A fitted model's guesses for materials that may not exist.

amorphous Si53Y47 oxynitride with 28% N was studied in ML-r²SCAN (remark: a learned potential made the glass), where its E_form equals -2.79 eV atom⁻¹.
Within ML-r²SCAN, amorphous As80Ta20 oxynitride with 30% N (remark: a learned potential made the glass) is found to have an E_form of -1.59 eV atom⁻¹.
Ga0.21Ge0.23Te0.29Se0.27 glass was studied in ML-r2SCAN+D3 (remark: a learned potential made the glass), where its E_form equals -0.23 eV atom⁻¹.
Within ML-r²SCAN, amorphous Sb oxynitride with 20% N (remark: a learned potential made the glass) is found to have an E_form of -1.39 eV atom⁻¹.
Ga0.09Si0.17Se0.74 glass was studied in ML-r2SCAN+D3 (remark: a learned potential made the glass), where its E_form equals -0.29 eV atom⁻¹.
Within ML-r²SCAN, amorphous Si55Sr40Ti5 oxynitride with 14% N (remark: a learned potential made the glass) is found to have an E_form of -2.85 eV atom⁻¹.
tantalum silicon lanthanum oxynitride glass (Si/(Ta+Si+La) = 0.46, La/(Ta+Si+La) = 0.04, N/(N+O) = 0.1) was studied in ML-r²SCAN (remark: a learned potential made the glass), where its E_form equals -2.75 eV atom⁻¹.
germanium tantalum oxynitride glass (Ta/(Ge+Ta) = 0.42, N/(N+O) = 0.4) was studied in ML-r²SCAN (remark: a learned potential made the glass), where its E_form equals -1.74 eV atom⁻¹.
Ga0.05Ge0.16Si0.04Se0.05S0.7 glass was studied in ML-r2SCAN+D3 (remark: a learned potential made the glass), where its E_form equals -0.24 eV atom⁻¹.
Within ML-r²SCAN, Si0.71Ta0.23Ti0.06O2.12 glass (remark: a learned potential made the glass) is found to have an E_form of -2.94 eV atom⁻¹.
Within ML-r²SCAN, amorphous Sb70Ta30 oxynitride with 39% N (remark: a learned potential made the glass) is found to have an E_form of -1.45 eV atom⁻¹.
amorphous Sr57Si43 oxynitride with 16% N was studied in ML-r²SCAN (remark: a learned potential made the glass), where its E_form equals -2.85 eV atom⁻¹.
tellurium tantalum aluminum oxynitride glass (Ta/(Te+Ta+Al) = 0.37, Al/(Te+Ta+Al) = 0.05, N/(N+O) = 0.12) was studied in ML-r²SCAN (remark: a learned potential made the glass), where its E_form equals -1.96 eV atom⁻¹.
Within ML-r²SCAN, amorphous Y37Si32Al31 oxide (remark: a learned potential made the glass) is found to have an E_form of -3.33 eV atom⁻¹.
amorphous Al50Y29Si21 oxide was studied in ML-r²SCAN (remark: a learned potential made the glass), where its E_form equals -3.30 eV atom⁻¹.
Ge0.11As0.24Sb0.2Te0.16Se0.29 glass was studied in ML-r2SCAN+D3 (remark: a learned potential made the glass), where its E_form equals -0.02 eV atom⁻¹.